Learned estimates of DFT results for possibly hypothetical materials

ML-DFT (r2SCAN) predicts that tetragonal In2Mg in I4/mmm, #139 has a plasmonic quality −ε1/ε2 at 633 nm of 2.34.

ML-DFT (r2SCAN) predicts that monoclinic Mg2Pd4Al3 in C2/m, #12 has a plasmonic quality −ε1/ε2 at 633 nm of 1.29.

ML-DFT (r2SCAN) predicts that Cr5AuZn4 in P4/mmm has a plasmonic quality −ε1/ε2 at 633 nm of 0.03.

ML-DFT (r2SCAN) gives tetragonal Sc4Zn3In3Rh8Au2 in P-4m2, #115 a plasmonic quality −ε1/ε2 at 633 nm of 0.18.

ML-DFT (r2SCAN) predicts that La3Mg2Ag3 in P63/mcm has a plasmonic quality −ε1/ε2 at 633 nm of 0.58.

ML-DFT (r2SCAN) predicts that orthorhombic CaNiRhGa in Amm2, #38 has a plasmonic quality −ε1/ε2 at 633 nm of 0.31.

ML-DFT (r2SCAN) predicts that rhombohedral Ba2HfAl4Ge3 in R3, #146 has a plasmonic quality −ε1/ε2 at 633 nm of 0.03.

ML-DFT (r2SCAN) predicts that hexagonal Y3Mg3AuAl2 in P-62m, #189 has a plasmonic quality −ε1/ε2 at 633 nm of 0.28.

ML-DFT (r2SCAN) gives tetragonal Zr4Mo5Ir2Rh2 in I4/mmm, #139 a plasmonic quality −ε1/ε2 at 633 nm of 0.07.

ML-DFT (r2SCAN) predicts that tetragonal SrPd4Pt2 in I4/mmm, #139 has a plasmonic quality −ε1/ε2 at 633 nm of 0.36.

ML-DFT (r2SCAN) predicts that CuNb14Ge in P4/mmm has a plasmonic quality −ε1/ε2 at 633 nm of 0.41.

ML-DFT (r2SCAN) gives tetragonal FePd4Au4 in I4/mmm, #139 a plasmonic quality −ε1/ε2 at 633 nm of 0.49.

ML-DFT (r2SCAN) predicts that orthorhombic YAg in Cmcm, #63 has a plasmonic quality −ε1/ε2 at 633 nm of 0.80.

ML-DFT (r2SCAN) gives orthorhombic LaNiGa in Pnma, #62 a plasmonic quality −ε1/ε2 at 633 nm of 0.02.

ML-DFT (r2SCAN) predicts that rhombohedral Sc16Fe7TcP8 in R-3m, #166 has a plasmonic quality −ε1/ε2 at 633 nm of 0.00.

ML-DFT (r2SCAN) gives tetragonal La18Ti4SiAg6Pd4 in P4/mcc, #124 a plasmonic quality −ε1/ε2 at 633 nm of 0.42.

ML-DFT (r2SCAN) gives tetragonal ScNb2Si6 in I4mm, #107 a plasmonic quality −ε1/ε2 at 633 nm of 0.01.

ML-DFT (r2SCAN) gives trigonal Sc11Mg9Co4 in P3m1, #156 a plasmonic quality −ε1/ε2 at 633 nm of 0.27.

ML-DFT (r2SCAN) gives cubic CaLaInSn in F-43m, #216 a plasmonic quality −ε1/ε2 at 633 nm of 0.21.

ML-DFT (r2SCAN) predicts that tetragonal Mn3Ni7Ge2 in I4/mmm, #139 has a plasmonic quality −ε1/ε2 at 633 nm of 0.13.

ML-DFT (r2SCAN) gives tetragonal ScMgNi8Sn4 in I422, #97 a plasmonic quality −ε1/ε2 at 633 nm of 0.10.

ML-DFT (r2SCAN) predicts that tetragonal Zn9In2P in P4/mmm, #123 has a plasmonic quality −ε1/ε2 at 633 nm of 1.33.

ML-r2SCAN+rVV10 gives rhombohedral La2SbAs in R-3m, #166 a plasmonic quality −ε1/ε2 at 633 nm of 0.01.

ML-DFT (r2SCAN) gives tetragonal La3ZrCo5Sn6 in I-42m, #121 a plasmonic quality −ε1/ε2 at 633 nm of 0.00.

ML-DFT (r2SCAN) predicts that Sr4Fe3Al16 in P4/mmm has a plasmonic quality −ε1/ε2 at 633 nm of 0.01.

ML-DFT (r2SCAN) gives monoclinic Y3ZrGa3Rh3 in C2/m, #12 a plasmonic quality −ε1/ε2 at 633 nm of 0.09.

ML-DFT (r2SCAN) predicts that cubic Nb2WMo in F-43m, #216 has a plasmonic quality −ε1/ε2 at 633 nm of 0.15.

ML-DFT (r2SCAN) gives monoclinic Sc4Ag3In2 in C2/m, #12 a plasmonic quality −ε1/ε2 at 633 nm of 0.09.

ML-DFT (r2SCAN) predicts that tetragonal Sr6Cu27At10H5 in P4/mmm, #123 has a plasmonic quality −ε1/ε2 at 633 nm of 0.06.

ML-DFT (r2SCAN) gives tetragonal Mg2In8Pd in I4/mmm, #139 a plasmonic quality −ε1/ε2 at 633 nm of 1.83.

ML-DFT (r2SCAN) gives joséite-B (Bi4Te2S) a plasmonic quality −ε1/ε2 at 633 nm of 0.00.

ML-DFT (r2SCAN) predicts that hexagonal DyCrNi in P-62m, #189 has a plasmonic quality −ε1/ε2 at 633 nm of 0.06.